Machine-learning estimates, not calculations

Ru(0001) on Mo2C(111) (ζ-Fe2N structure) by ML-r2SCAN+rVV10 (remark: this method has passed no lab check, and failed one on pairs that react) → work of separation 4.28 J/m²
RuSb$_{2}$(110) (Pnnm)/AgCl(110) (Fm-3m) interface by ML-r2SCAN+rVV10 → work of separation 0.88 J/m²
film of Cd(0001) on BiOCl(001) (matlockite type) by ML-r2SCAN+rVV10 (remark: this method failed a lab check: a work of adhesion's change between two substrates) → work of separation 0.36 J/m²
ZrTe(10-10) (P-6m2)/LuPd(100) (Pm-3m) interface by ML-r2SCAN+rVV10 → work of separation 1.88 J/m²
BaTiO$_{3}$(11-20) (R3m)/Ga$_{2}$Se$_{3}$(010) (Cc) interface by ML-r2SCAN+rVV10 → work of separation 1.08 J/m²
I4/mmm SnF4(001) on I-42d AgGaS2(101) by ML-r2SCAN+rVV10 → work of separation 0.25 J/m²
P63/mmc ZrNi3(0001) on Pmmn RuB2(100) by ML-r2SCAN+rVV10 → work of separation 4.52 J/m²
I4/mmm Pa(101) on P63/mmc RhTe(10-11) by ML-r2SCAN+rVV10 → work of separation 4.38 J/m²
CaWO$_{4}$(001) (I4$_{1}$/a)/Ga$_{2}$O$_{3}$(01-12) (R-3c) interface by ML-r2SCAN+rVV10 → work of separation 1.66 J/m²
Pnma SrCaGe(100) on R-3m Th3N4(0001) by ML-r2SCAN+rVV10 → work of separation 0.75 J/m²
film of Ce(111) on Si$_{2}$N$_{2}$O(010) (sinoite type) by ML-r2SCAN+rVV10 (remark: this method failed its lab check) → work of separation 2.7 J/m²
film of Cr(110) on ZnTiO$_{3}$(0001) (ilmenite type) by ML-r2SCAN+rVV10 (remark: this method failed a lab check: a work of adhesion's change between two substrates) → work of separation 1.23 J/m²